Estimated by a model fitted to DFT

ZB indium phosphide, vanadium interstitial defect next to a copper interstitial defect by ML-HSE06 → pair binding energy (isolated defects minus complex) for (Cu<sub>i</sub>-vanadium<sub>i</sub>)<sup>•••</sup> formed from Cu<sub>i</sub><sup>•</sup> + vanadium<sub>i</sub><sup>••</sup> -0.34 eV
monoclinic ZrO2, one In atom in place of a host Zr atom next to one Ca atom in place of a host Zr atom by ML-HSE06 (remark: shallow levels aren't counted) → ε(0/-1) referenced to the valence band edge 0.84 eV